Al2Zn2Co2Se7 (space group P-1, no. 2) by ML-r²SCAN → formation energy -0.72 eV/atom
Sc3S4 (space group C2/m, no. 12) by ML-r2SCAN+rVV10 → formation energy -2.22 eV/atom
SrNi2P2 (space group C2/c, no. 15) by ML-r²SCAN → formation energy -0.84 eV/atom
SrCu23O24 (space group P-1, no. 2) by ML-r2SCAN+U → formation energy -0.89 eV/atom
Hf4PdZn (space group P4/mmm) by ML-r²SCAN → formation energy -0.36 eV/atom
Rb2Lu4TiO9 (space group P2_1, no. 4) by ML-r²SCAN → formation energy -3.33 eV/atom
Zn4GaCo12AgRu2 (space group P4/mmm, no. 123) by ML-r²SCAN → formation energy 0.04 eV/atom
Sr4ZnTa3N8 (space group R-3m, no. 166) by ML-r²SCAN → formation energy -1.10 eV/atom